Estimates for ideal, clean interfaces

Crystal & Functional & W_sep [J m⁻²] \\
\hline
tetragonal TiGa3(112) with a W(111) [Pm-3n] overlayer & surrogate r2SCAN+rVV10 & 4.34 \\
hexagonal Y5Ge3(10-10) with a tetragonal Sr2Nb5O9(001) overlayer & surrogate r2SCAN+rVV10 & 2.31 \\
cubic CuS2(110) with a cubic Au(111) overlayer & surrogate r2SCAN+rVV10 & 0.88 \\
Pnma YCuS2(100) on P42/mnm GeO2(110) & surrogate r2SCAN+rVV10 & 1.52 \\